Output of a DFT surrogate for possibly hypothetical materials (not calculations)

| Compound | Symmetry | System | Method | Remark | Result |
|---|---|---|---|---|---|
| AgZn on silicon(001), with H segregated at the interface | - | - | ML-r²SCAN with HSE06 band edges | this method failed a lab check | electron barrier 0.6 eV |
| ThSn2S4 | Pbam | (100) surface | ML-r²SCAN+rVV10 | - | surface energy 0.3 J/m² |
| monolayer ZrNCl on Ag(111) | - | - | ML-r²SCAN+rVV10 with HSE06 band edges | this method failed a lab check | electron barrier 0.1 eV |
| cubic SrLa2O4 | Fd-3m, cubic | point defect Cr_{La} | ML-DFT-HSE06 | further charges may be stable | transition level above valence band (0/-1) 3.7 eV |